compound	space group	method	result
tetragonal Ba$_{4}$Sr$_{2}$Hf$_{3}$O$_{12}$	P4$_{2}$/ncm, no. 138	ML-r2SCAN, averaged at 300 K, over all directions	average effective mass of holes 4.0 m_e
Na2TaNbZn2O8	Pna21	ML-r2SCAN+U	hole eff. mass 4.5 m_e
Ca2CoHfO6	P21/c	ML-r2SCAN+U	hole eff. mass 5.3 m_e
crocoite (PbCrO$_{4}$)	-	ML-DFT-r2SCAN	hole eff. mass 2.15 m_e
monoclinic TiWO$_{4}$	C2/m, no. 12	ML-r2SCAN+U	hole eff. mass 1.99 m_e
K3B6O10Br	R3m	ML-DFT-r2SCAN	hole eff. mass 12.4 m_e
triclinic Y$_{2}$Ti$_{5}$Al$_{3}$In$_{10}$O$_{30}$	P$\bar{1}$, no. 2	ML-r2SCAN+U	hole eff. mass 10.8 m_e
NaLiHfBr6	P-31c	ML-r2SCAN+rVV10	hole eff. mass 2.88 m_e
Ag2SnSe3	Cmc21	ML-r2SCAN+rVV10	hole eff. mass 0.91 m_e
orthorhombic La$_{2}$Sn$_{2}$O$_{7}$	Imma, no. 74	an ML model of a calculation of effective masses (r2SCAN on HSE06's structure, without spin-orbit coupling)	average effective mass of holes 1.96 m_e
monoclinic UWS$_{6}$	P2$_{1}$/c, no. 14	ML-DFT-r2SCAN	hole eff. mass 3.7 m_e
tetragonal Tl$_{2}$RbMnCl$_{6}$	I4/mmm, no. 139	ML-r2SCAN+U+rVV10	hole eff. mass 1.70 m_e
triclinic C$_{8}$H$_{7}$Cl$_{2}$N$_{3}$S	P$\bar{1}$, no. 2	ML-r2SCAN+rVV10	hole eff. mass 7.1 m_e
trigonal GeSbTe$_{2}$I	P321, no. 150	ML-r2SCAN+rVV10	hole eff. mass 0.42 m_e
ZrNb3O6	R-3	ML-DFT-r2SCAN	hole eff. mass 2.50 m_e
tetragonal Ag$_{2}$InGaS$_{4}$	I$\bar{4}$2m, no. 121	ML-DFT-r2SCAN	hole eff. mass 0.90 m_e
perovskite NdVO$_{3}$	-	ML-DFT-r2SCAN	hole eff. mass 7.1 m_e
orthorhombic La$_{2}$LiScS$_{5}$	Pnma, no. 62	ML-DFT-r2SCAN	hole eff. mass 0.87 m_e
rhombohedral CdSb$_{2}$W$_{2}$O$_{12}$	R32, no. 155	ML-DFT-r2SCAN	hole eff. mass 6.2 m_e
monoclinic GeH$_{18}$RhC$_{10}$O$_{8}$	C2/c, no. 15	ML-r2SCAN+rVV10	hole eff. mass 13.0 m_e
monoclinic BaTiB$_{2}$O$_{5}$	P2$_{1}$/c, no. 14	ML-DFT-r2SCAN	hole eff. mass 13.7 m_e
triclinic C$_{14}$H$_{24}$CuBr$_{2}$O$_{10}$S$_{4}$	P$\bar{1}$, no. 2	ML-r2SCAN+rVV10	hole eff. mass 11.4 m_e
tetragonal KLaTaN$_{3}$	P$\bar{4}$m2, no. 115	ML-DFT-r2SCAN	hole eff. mass 1.19 m_e
Ac4Zr3Pb8O21	C2/c	ML-r2SCAN+rVV10	hole eff. mass 2.18 m_e
Na3Cr3TiO8	R-3m	ML-r2SCAN+U	hole eff. mass 5.8 m_e
monoclinic Zn$_{6}$Cu$_{6}$PtO$_{11}$	Cm, no. 8	ML-DFT-r2SCAN	hole eff. mass 3.3 m_e
orthorhombic Na$_{2}$MgSnTe$_{4}$	I222, no. 23	ML-r2SCAN, averaged at 300 K, over all directions	average effective mass of holes 0.81 m_e
AgZn5Cl12	C2/m	ML-r2SCAN+U+rVV10	hole eff. mass 5.1 m_e
triclinic BaRaSr$_{2}$Co$_{4}$O$_{12}$	P$\bar{1}$, no. 2	ML-r2SCAN+U	hole eff. mass 5.3 m_e
orthorhombic CaZn$_{2}$O$_{3}$	Cmce, no. 64	ML-r2SCAN+rVV10	hole eff. mass 1.73 m_e
triclinic Ag$_{4}$SnGe$_{3}$P$_{4}$H$_{12}$I$_{8}$F$_{4}$	P1, no. 1	an ML model of a calculation of effective masses (r2SCAN on HSE06's structure, without spin-orbit coupling)	average effective mass of holes 0.64 m_e
monoclinic BiZn$_{6}$IO$_{8}$F$_{8}$	P2/m, no. 10	ML-r2SCAN+rVV10	hole eff. mass 2.90 m_e